Surrogate-model predictions

| Crystal | Theory | Remark | Work of separation [J/m²] |
|---|---|---|---|
| Pm-3m PrCd(100) on P21/c Pt5Se4(001) | estimated r2SCAN+rVV10 | - | 3 |
| rhombohedral InSe (0001) deposited on tetragonal PtS (100) | estimated r2SCAN+rVV10 | - | 0.6 |
| orthorhombic KAs (001) deposited on rhombohedral RbIO₃ (11-20) | estimated r2SCAN+rVV10 | - | 0.7 |
| cubic Si (100) deposited on orthorhombic SrBi₂Ta₂O₉ (100) | estimated r2SCAN+rVV10 | - | 2.6 |
| cubic Si (111) deposited on chalcopyrite-type CuPN₂ (100) | estimated r2SCAN+rVV10 | - | 2.3 |
| rhombohedral TlBiTe₂ (01-12) deposited on rhombohedral RbLaS₂ (10-14) | estimated r2SCAN+rVV10 | - | 0.3 |
| LiAlO₂ (100) covered by TiAl (101) | estimated r2SCAN+rVV10 | this method failed a lab check: a work of adhesion's change between two substrates | 0.8 |
| tetragonal TiAlN₂ (110) [rock salt (100)] deposited on cubic Fe (110) | estimated r2SCAN+rVV10 | - | 2.4 |